# ML estimates (not first-principles results)

When interstitial As in Na5GeAs3 (P21/c) is calculated with ML-r²SCAN+rVV10 with HSE06 band edges (remark: further charges may be stable), the transition level above valence band (+1/0) is 0.41 eV.

When the point defect La(Ni) in V2Ni3S8 (Pbam) is calculated with ML-hybrid DFT (HSE06) (remark: further charges may be stable), the transition level above valence band (+1/0) is 0.76 eV.

We ran ML-DD-RSH-CAM on the point defect Te(As) in Sr3Ge2As4 (C2/c) (remark: further charges may be stable) and found that its transition level above valence band (+1/0) is 1.32 eV.

We ran ML-r²SCAN with HSE06 band edges on the point defect Mo(As) in Cu6Zn3As4S12 (R3) (remark: further charges may be stable) and found that its transition level above valence band (+1/0) is 0.58 eV.

When the point defect Ni(Mg) in schafarzikite-type MgSb2O4 is calculated with ML-hybrid DFT (HSE06) (remark: further charges may be stable), the transition level above valence band (+1/0) is 0.31 eV.

We ran ML-hybrid DFT (HSE06) on Zr on Ba's site in BaAu2O4 (I41/a) (remark: further charges may be stable) and found that its transition level above valence band (+1/0) is 2.11 eV.

We ran ML-hybrid DFT (HSE06) on the point defect v(F) in In(IO3)2·F2O (C2/c) (remark: further charges may be stable) and found that its transition level above valence band (+1/0) is 2.76 eV.

When the point defect Te(Cd) in Ca2CdTe3 (Cc) is calculated with ML-hybrid DFT (HSE06) (remark: further charges may be stable), the transition level above valence band (+1/0) is 0.75 eV.

When the point defect F(O) in NaTaO3 (sodium metatantalate) (P4/mbm) is calculated with ML-hybrid DFT (HSE06) (remark: further charges may be stable), the transition level above valence band (+1/0) is 4.03 eV.

We ran ML-hybrid DFT (HSE06) on the point defect Sr(Ag) in AgCuGa2O4 (P-6m2) (remark: further charges may be stable) and found that its transition level above valence band (+1/0) is 1.55 eV.

We ran ML-r²SCAN+rVV10 with HSE06 band edges on Ho on Zn's site in ZnIn2Se2S2 (P1) (remark: further charges may be stable; 4f levels left out) and found that its transition level above valence band (+1/0) is 2.11 eV.

We ran ML-r²SCAN+rVV10 with HSE06 band edges on the point defect Br(Se) in Ge4Se9 (Pca2_1) (remark: further charges may be stable) and found that its transition level above valence band (+1/0) is 1.22 eV.

When the point defect Cu(i) in WO3 (tungstic oxide) (P-1) is calculated with ML-r²SCAN with HSE06 band edges (remark: further charges may be stable), the transition level above valence band (+1/0) is 2.94 eV.

We ran ML-hybrid DFT (HSE06) on O vacancy in La3AlO6 (R-3) (remark: further charges may be stable) and found that its transition level above valence band (+1/0) is 4.35 eV.

When the point defect N(O) in BaZn(BO3)F (P-6) is calculated with ML-DD-RSH-CAM (remark: further charges may be stable), the transition level above valence band (+1/0) is 1.99 eV.

When the point defect v(Ti) in pyrochlore thulium dititanate is calculated with ML-r²SCAN with HSE06 band edges (remark: further charges may be stable; 4f levels left out), the transition level above valence band (+1/0) is 1.59 eV.

We ran ML-hybrid DFT (HSE06) on the point defect Zr(Zn) in ZrZn2Ni4Pt2O12 (P-1) (remark: further charges may be stable) and found that its transition level above valence band (+1/0) is 2.31 eV.

When the point defect Cu(As) in Ca2Zn2As3 (C2/m) is calculated with ML-hybrid DFT (HSE06) (remark: further charges may be stable), the transition level above valence band (+1/0) is 0.12 eV.

When the point defect F(Si) in RbNaSiF6 (P312) is calculated with ML-r²SCAN with HSE06 band edges (remark: further charges may be stable), the transition level above valence band (+1/0) is 2.03 eV.

When the point defect Ge(Al) in MgAl2GeN4 (I-42m) is calculated with ML-r²SCAN with HSE06 band edges (remark: further charges may be stable), the transition level above valence band (+1/0) is 4.41 eV.

We ran ML-r²SCAN with HSE06 band edges on the point defect Se(As) in PtAs2 (platinum diarsenide) (Pa-3) (remark: further charges may be stable) and found that its transition level above valence band (+1/0) is 0.58 eV.

When the point defect Si(Cd) in Cd2GeSiAs4 (I-4) is calculated with ML-r²SCAN with HSE06 band edges (remark: further charges may be stable), the transition level above valence band (+1/0) is 0.90 eV.

When the point defect N(O) in PtO2 (platinic oxide) (Pnnm) is calculated with ML-hybrid DFT (HSE06) (remark: further charges may be stable), the transition level above valence band (+1/0) is 0.17 eV.

We ran ML-hybrid DFT (HSE06) on the point defect Se(Mg) in Mg3ZnSe4 (P-3m1) (remark: further charges may be stable) and found that its transition level above valence band (+1/0) is 0.66 eV.